Compound, Symmetry, System, Theory, Remark, Result
Co10Nb5Pb6Sn3Zn3, "P6/mmm, hexagonal", -, ML-r²SCAN, -, unscreened plasma frequency 1.81 eV
79.5ZnO·13.6B2O3·6.8GeO2 glass, -, -, ML-r²SCAN+rVV10, a learned potential made the glass, formation energy E_f -1.86 eV atom⁻¹
SrTe, Fm-3m, (100) surface, ML-r²SCAN, -, ionisation energy 4.73 eV
HTe2V, "R3m, rhombohedral", -, ML-r²SCAN+rVV10, -, hole effective mass 1.11 m_0
cubic Th3P4(100) with a bcc Cr(100) overlayer, -, -, ML-r²SCAN+rVV10, this method failed a lab check, ideal work of separation (W_sep) 2.12 J/m2
F8Rh2Zn, "P21/c, monoclinic", "neutral Rh vacancy, Rh-rich growth conditions", ML-r²SCAN, -, formation energy 4.39 eV
Fe2PdS4, "P2/c, monoclinic", -, ML-r²SCAN+rVV10, -, ΔEf -0.44 eV atom⁻¹
Au2TmGaO6, C2/c, -, ML-r²SCAN, -, hole effective mass 2.43 m_0